Estimated by a model fitted to DFT

ML-predicted HSE06 run on wurtzite AlN, complex of zinc in place of one aluminum atom and a carbon atom at an interstitial site finished: defect-pair binding energy for Zn_Al(-1) + C_i(-1) → Zn_Al–C_i(-2) = -0.14 eV
surrogate r2SCAN run on 4H-SiC, Mn(i) in the -1 charge state finished: kinetic barrier to long-range diffusion = 2.39 eV
ML-HSE06 run on zinc-blende InP, Li in place of one In atom beside substitutional Ga on the P sublattice finished: association energy for Ga_P(+1) + Li_In(-2) → Ga_P–Li_In(-1) = 1.33 eV
ML-estimated HSE06 run on LaAlO3 [R-3c], N on interstitial sites carrying total charge -3, rhombohedral finished: activation energy for migration = 1.61 eV
ML-HSE06 run on bulk 2H-WS2, nearest-neighbour pair of one C atom in an interstitial position and an extra H atom between lattice sites finished: neutral binding energy = 2.47 eV
estimated HSE06 run on bulk hexagonal BN, substitutional Lu on the B site immediately neighbouring Y occupying one B site (remark: shallow levels aren't counted) finished: location of ε(0/-1) above the valence band edge = 4.93 eV
ML-predicted r2SCAN run on bulk 2H-WSe2, S(i)(0) finished: long-range migration barrier = 0.99 eV
estimated HSE06 run on monoclinic ZrO2, nearest-neighbour configuration of one Ba atom in place of a host Zr atom and the Sr-on-Zr substitution finished: charge-conserving binding energy for Ba_Zr(0) + Sr_Zr(0) → Ba_Zr–Sr_Zr(0) = 1.54 eV
surrogate HSE06 run on SiGe, ordered as zinc blende (the real alloy is random), Ca on Si's site next to Sb on Ge's site finished: binding energy (positive if they attract) (Fermi level at the valence band's top) = 0.5 eV
ML-HSE06 run on m-HfO2, Te_O-V_O pair finished: binding energy of the complex formed via Te_O(-2) + v_O(-1) → Te_O–v_O(-3) = 1.29 eV
ML-estimated r2SCAN run on bixbyite In2O3, W interstitial [+4] finished: migration barrier = 1.9 eV
ML-HSE06 run on diamond cubic Si, cobalt atom at an interstitial site next to a nickel interstitial finished: defect-pair binding energy for Co_i(0) + Ni_i(0) → Co_i–Ni_i(0) = 0.18 eV